- InNi$_{3}$Ca$_{4}$ (space group Pmm2): ML-r2SCAN lowest-energy plasmon 9.6 eV
- Lu3Ir3Ga8 (space group Immm): ML-r2SCAN lowest-energy plasmon 15.9 eV